Surrogate-model predictions for materials that may not exist (not first-principles results):

ML-HSE06 predicts that orthorhombic Pb8RuTi7O32 in Fmm2, no. 42 has a formation energy of -1.80 eV/atom.
ML-r2SCAN+rVV10 predicts that the (0001) surface of Mg2CSnN4 in R-3m has an IP of 5.09 eV.
ML-HSE06 + SOC gives the InGaP (18.75% In)/aluminum phosphide interface on ZnS0.625Te0.375(110) (remark: this method failed a lab check) a valence band discontinuity ΔEv (positive if higher in In0.1875Ga0.8125P) of 0.53 eV.
ML-r2SCAN gives cubic SmGe2In in Fm-3m, no. 225 an electron-phonon resistivity at 300 K of 29.8 μΩ-cm.
ML-r2SCAN+rVV10 predicts that trigonal DyAl2Si2 in P-3m1, no. 164 has a shear modulus of 47.8 GPa.
ML-r2SCAN with HSE06's shift predicts that amorphous Hf41Nb38Si21 oxide (remark: a learned potential made the glass; this method failed a lab check) has a predicted band gap energy by the Tauc method of 4.45 eV.
ML-r2SCAN gives monoclinic KTmP4O12 in P2_1, no. 4 an optical permittivity ε_opt of 2.54.
ML-r2SCAN predicts that Y4InGaN2 in P-6m2 has a bulk modulus B of 92 GPa.
ML-r2SCAN with HSE06 band edges gives fluorine incorporated on the oxygen sublattice in rhombohedral CaBi2HfO6 in R3, no. 146 (in the growth that favours it most) (remark: further charges may be stable) a formation energy for EF in the middle of the band gap of 0.27 eV.
ML-r2SCAN with HSE06 band edges predicts that silicon incorporated on the arsenic sublattice in monoclinic ZnAs2 in C2/c, no. 15 (remark: further charges may be stable) has an acceptor ionization energy (0/-) of 0.00 eV.
ML-HSE06 gives tetragonal Ca3Hf2S7 in I4/mmm, no. 139 an optical permittivity ε_opt of 6.32.
ML-r2SCAN predicts that tetragonal ThPt4P2 in P4_2/mnm, no. 136 has an electron-phonon resistivity at 300 K of 70 μΩ-cm.